Machine-learning estimates, not calculations

estimated r2SCAN+rVV10 predicts that ytterbium disilicide (11-21)/bismuth oxyselenide (101) (remark: this method failed a lab check: work of separation) has a work of separation of 1.27 J/m².
estimated r2SCAN+rVV10 predicts that scandium monoselenide (100)/gallium phosphide (100) (remark: this method failed a lab check: work of separation) has a work of separation of 1.24 J/m².
estimated r2SCAN+rVV10 gives P6/mmm ScB2(11-20) on Fm-3m RbF(100) (remark: this method failed a lab check: work of separation) a work of separation of 0.82 J/m².
estimated r2SCAN+rVV10 predicts that erbium(10-10)/hafnium monosilicide (110) has a work of separation of 2.75 J/m².
estimated r2SCAN+rVV10 predicts that P-3m1 Ni2In3(0001) on Fm-3m Au(111) has a work of separation of 2.21 J/m².
estimated r2SCAN+rVV10 gives SmRh(110)/lanthanum tristannide (100) a work of separation of 2.16 J/m².
estimated r2SCAN+rVV10 gives YPd3(110)/indium nitride (11-20) (remark: this method failed a lab check: work of separation) a work of separation of 2.25 J/m².
estimated r2SCAN+rVV10 predicts that erbium(0001)/rhombohedral alumina(0001) (remark: this method failed a lab check: work of separation) has a work of separation of 2.06 J/m².